# ML estimates for known or invented materials (not calculations)

ML-r²SCAN+rVV10 run on La2Ce2Ge3I4Br4 in P3m1 finished: hole effective mass m_h* = 2.5 m_0
ML-r²SCAN+rVV10 run on C₂H₁₂Br₄N₆Zn in P1̄ finished: hole effective mass m_h* = 5 m_0
ML-DFT-r2SCAN run on CeHf3PaPN6 in P21 finished: hole effective mass m_h* = 1.3 m_0
ML-DFT-r2SCAN run on SnNiAg₂S₄ in P1 finished: hole effective mass m_h* = 1.3 m_0
ML-r²SCAN+U run on Mo₈FeIn₇P₈O₄₈ in P1 finished: hole effective mass m_h* = 12 m_0
ML-r²SCAN+rVV10 run on NpCd₂KCl₈ in Imm2 finished: hole effective mass m_h* = 30 m_0
ML-r²SCAN+rVV10 run on N17H13FO4S in P-1 finished: hole effective mass m_h* = 16 m_0
ML-r²SCAN+rVV10 run on RbNaB2Cl8 in R-3m finished: hole effective mass m_h* = 6 m_0
ML-r²SCAN+rVV10 run on As₁₅H₂₂Se₂ in P2₁ finished: hole effective mass m_h* = 4 m_0
ML-r²SCAN+rVV10 run on C₃P₃Cl₃ in C2/c finished: hole effective mass m_h* = 2.3 m_0
ML-r²SCAN+rVV10 run on CsRbSiOSeCr in C2/m finished: hole effective mass m_h* = 3.1 m_0
ML-r²SCAN+rVV10 run on AlOCl in Pca21 finished: hole effective mass m_h* = 3.2 m_0